Output of a DFT surrogate for possibly hypothetical materials (not simulated directly):

When Y2BeO4 (Imma) is calculated with ML-r2SCAN+U, the ΔEf is -3.51 eV atom⁻¹.
When tetragonal ZnZrSe2 (P-4m2, no. 115) is calculated with ML-HSEsol, the ΔEf is -0.96 eV atom⁻¹.
When BaCaLi (Pnma) is calculated with ML-r2SCAN+rVV10, the ΔEf is 0.03 eV atom⁻¹.
When monoclinic Rb2LiCrI6 (C2/m, no. 12) is calculated with ML-r2SCAN+U+rVV10, the ΔEf is -1.18 eV atom⁻¹.
We ran ML-DFT-HSE06 on triclinic KBaNaInFeTe4 (P-1, no. 2) and found that its ΔEf is -0.98 eV atom⁻¹.
When monoclinic LiAlZn3Hg2S7 (C2/c, no. 15) is calculated with ML-DFT-r2SCAN, the ΔEf is -0.87 eV atom⁻¹.
When Cs2KTlF6 (Fm-3m) is calculated with ML-r2SCAN+rVV10, the ΔEf is -2.75 eV atom⁻¹.
When trigonal Rb3NaMn2Br9 (P-3m1, no. 164) is calculated with ML-r2SCAN+U+rVV10, the ΔEf is -1.54 eV atom⁻¹.